Crystal & Space group & System & Theory & Ionization energy [eV] \\
\hline
(110)-oriented NaPbInO$_4$ surface & No. 74 & - & ML-r2SCAN & 5.88 \\
(110)-oriented SiTc$_2$O$_6$ surface & No. 136 & - & ML-r2SCAN & 6.28 \\
(11$\bar{2}$0)-oriented Si$_5$C$_2$P$_4$ surface & No. 185 & - & ML-r2SCAN & 5.47 \\
(102)-oriented CaCdO$_2$ surface & No. 62 & - & ML-r2SCAN & 4.37 \\
(0001)-oriented Cd$_2$(CN$_2$)F$_2$ surface & No. 164 & - & ML-r2SCAN & 6.51 \\
(11$\bar{1}$)-oriented C$_{13}$H$_{22}$O$_4$ surface & No. 2 & - & ML-r2SCAN & 5.50 \\
(011)-oriented Sr$_2$CdO$_2$Cl$_2$ surface & No. 14 & - & ML-r2SCAN+rVV10 & 5.38 \\
In(SeO$_3$)(OH) & No. 2 & (010) slab & ML-r2SCAN & 7.10 \\
(010)-oriented ordered Mg$_{0.5}$Zn$_{0.5}$Ta$_2$O$_6$ surface & No. 65 & - & ML-r2SCAN & 7.68 \\
CaMnB2O5 & P-1 & (10-2) surface & ML-r2SCAN+U & 4.93 \\
(01$\bar{1}$2)-oriented Ra$_3$Sn$_2$S$_6$ surface & No. 167 & - & ML-r2SCAN & 4.51 \\
(100)-oriented ordered Mg$_{0.25}$Zn$_{0.75}$S surface & No. 215 & - & ML-r2SCAN+rVV10 & 6.16 \\
UBaSe2O9(101) slab & Pnma & - & ML-r2SCAN+rVV10 & 6.32 \\
(111)-oriented LaAcGa$_2$O$_6$ surface & No. 225 & - & ML-r2SCAN & 5.43 \\
(100)-oriented Fr$_4$Ge$_2$Te$_5$ surface & No. 2 & - & ML-r2SCAN & 3.80 \\
(10$\bar{1}$)-oriented K$_4$Ti$_4$OBr$_{12}$ surface & No. 12 & - & ML-r2SCAN+U+rVV10 & 4.76 \\
(511)-oriented Rb$_3$PaTe$_4$ surface & No. 65 & - & ML-r2SCAN+rVV10 & 4.02 \\
(010)-oriented ordered Ga$_{0.25}$Al$_{0.75}$N surface & No. 31 & - & ML-r2SCAN+rVV10 & 5.95 \\
Ba5SrCa2Si4O16 & P2 & (012) surface & ML-r2SCAN & 4.65 \\
(111)-oriented Tl$_2$HfSe$_3$ surface & No. 11 & - & ML-r2SCAN+rVV10 & 4.81 \\
KNb3O8 & Pmmn & (001) surface & ML-r2SCAN & 6.17 \\
(112)-oriented Al$_{15}$CdP$_{11}$Se$_{11}$S$_2$ surface & No. 2 & - & ML-r2SCAN+D4 & 5.57 \\
MgHfS3 & C2/m & (110) surface & ML-r2SCAN & 6.51 \\
(001)-oriented SnS$_2$ surface & No. 115 & - & ML-r2SCAN+rVV10 & 6.63 \\
KHfO(AsO$_4$) & No. 15 & (20$\bar{1}$) slab & ML-r2SCAN & 6.10 \\
(111)-oriented Sr$_{23}$BeHf$_4$O$_{32}$ surface & No. 65 & - & ML-r2SCAN & 3.69 \\
(110)-oriented CaThN$_2$ surface & No. 141 & - & ML-r2SCAN & 2.90 \\
(021)-oriented Rb$_5$AmO$_4$ surface & No. 59 & - & ML-r2SCAN+rVV10 & 1.30 \\
(10$\bar{1}$0)-oriented KI surface & No. 176 & - & ML-r2SCAN+rVV10 & 5.69 \\
(0001)-oriented Na$_3$InF$_6$ surface & No. 148 & - & ML-r2SCAN & 7.77 \\
(001)-oriented AuGaO$_2$(OH)$_2$ surface & No. 15 & - & ML-r2SCAN+rVV10 & 5.86 \\
Rb2SiOS2 & C2/m & (201) surface & ML-r2SCAN+rVV10 & 4.44 \\